# Approximate values from a learned model for known or invented materials

We ran ML-HSE06 on a learned potential's paths on Sr vacancy diffusion in Sr₂SiO₄ (Pnma, orthorhombic) (ion charge: 2, path: the easiest) and found that its migration barrier is 1.03 eV. When diffusion of interstitial Zr in SrMg₃Zr₄Se₁₂ (Fddd, orthorhombic) (ion charge: 2, path: the easiest) is calculated with ML-HSE06 on a learned potential's paths, the migration barrier is 1.65 eV. When O migration by the vacancy mechanism in Cd2RuO4 (P-1) (charge: -2, path: the easiest) is calculated with ML-HSE06 on a learned potential's paths, the migration barrier is 0.96 eV. We ran ML-r²SCAN on a learned potential's paths on S vacancy diffusion in Mn₇Bi₄S₄ (C2/m, monoclinic) (path: the easiest) and found that its migration barrier is 1.53 eV.